These calculated values have been blurred a little, so none is exact.

Approximate HSE06 | a complex of titanium replacing silicon and gallium replacing silicon in 4H-carborundum | Eb (energy cost of separating the pair) for (Ga_Si–Ti_Si)⁰ from Ga_Si⁰ + Ti_Si⁰ | -0.09 eV
According to approximate r2SCAN, the Eb (energy cost of separating the pair) for (F_N–Sn_Ga)³⁺ from F_N²⁺ + Sn_Ga¹⁺ for a complex of tin replacing gallium and fluorine replacing nitrogen in hexagonal gallium mononitride equals about -1.54 eV.
Next is F on O's site next to a vacancy of Al in α-Al2O3 (R-3c) (remark: v_Al can rearrange into a lower defect), where approximate r2SCAN puts the Eb (energy cost of separating the pair) for (F_O–v_Al)⁰ from F_O¹⁺ + v_Al¹⁻ at 1.63 eV.
If you need the Eb (energy cost of separating the pair) for (Al_Ga–C_O)⁰ from Al_Ga⁰ + C_O⁰ for Al on Ga's site next to C on O's site in β-Ga2O3 (C2/m), approximate HSE06 gives -0.24 eV.
The short answer is that the approximate HSE06 Eb (energy cost of separating the pair) for EF at the VBM for a complex of a sulfur substitutional and an arsenic substitutional in diamond-cubic germanium is about 0.22 eV.
Estimated Eb (energy cost of separating the pair) for Fermi level at the host's own trapped hole's level for a complex of indium replacing hafnium and fluorine replacing oxygen in monoclinic hafnium dioxide (P2_1/c) (remark: the host may rearrange around In_Hf(+1)) (approximate HSE06): about -0.08 eV.
Our approximate HSE06 estimate of the Eb (energy cost of separating the pair) for EF at the VBM for a complex of a sulfur substitutional and an aluminum substitutional in diamond-cubic germanium is about 0.90 eV.
Property: Eb (energy cost of separating the pair) for EF at the CBM; system: a complex of sulfur replacing carbon and a carbon antisite on the silicon site in 4H-carborundum (remark: C_Si–S_C can rearrange into a lower defect); approximate HSE06 value: 2.20 eV.
For a system consisting of a complex of scandium replacing magnesium and fluorine replacing oxygen in cubic magnesium monoxide (Fm-3m), the approximate HSE06 Eb (energy cost of separating the pair) for EF at midgap is -0.69 eV.
For a complex of magnesium replacing silicon and hafnium replacing silicon in β-trisilicon tetranitride, we find the approximate PBE0 Eb (energy cost of separating the pair) for (Hf_Si–Mg_Si)⁰ from Hf_Si⁰ + Mg_Si⁰ to be 0.45 eV.
For the Eb (energy cost of separating the pair) for (Ga_Al–v_Al)¹⁻ from Ga_Al⁰ + v_Al¹⁻ of a complex of a missing aluminum atom and gallium replacing aluminum in wurtzite aluminium nitride (remark: Ga_Al–v_Al can rearrange into a lower defect; v_Al can rearrange into a lower defect), approximate r2SCAN yields about 0.1 eV.
Here the Eb (energy cost of separating the pair) for EF at the VBM for Ca on Al's site next to Ti on Al's site in α-Al2O3 (R-3c) is given by approximate HSE06 as 0.1 eV.
We consider a complex of a hydrogen interstitial defect and tantalum replacing tungsten in 2H-tungsten(IV) selenide (P6_3/mmc), for which the approximate HSE06 Eb (energy cost of separating the pair) for EF at the VBM is 0.63 eV.
Within approximate HSE06, the Eb (energy cost of separating the pair) for EF at the CBM for Ga on Hf's site next to Sc on Hf's site in HfZrO4 (Pc, an ordered alloy) (remark: Ga_Hf–Sc_Hf(-4) can rearrange into a lower defect; some electrons of Ga_Hf–Sc_Hf(-4) may be the host's own; the host may rearrange around Ga_Hf–Sc_Hf(-4); some electrons of Ga_Hf(-3) may be the host's own; the host may rearrange around Ga_Hf(-3)) comes to -0.1 eV.
The entry for a complex of a missing oxygen atom and fluorine replacing oxygen in monoclinic hafnium dioxide (P2_1/c) records the approximate HSE06 Eb (energy cost of separating the pair) for Fermi level at the host's own trapped hole's level as about -0.3 eV.
Applied to a complex of a missing nitrogen atom and silicon replacing aluminum in 2H-aluminium nitride, approximate PBE0 gives the Eb (energy cost of separating the pair) for (Si_Al–v_N)²⁺ from Si_Al¹⁺ + v_N¹⁺ as -0.78 eV.
The approximate HSE06 number for the Eb (energy cost of separating the pair) for (B_Si–v_Si)¹⁻ from B_Si¹⁻ + v_Si⁰ of a complex of the vacancy and a boron substitutional in diamond cubic elemental silicon (Fd-3m) is about 0.4 eV.
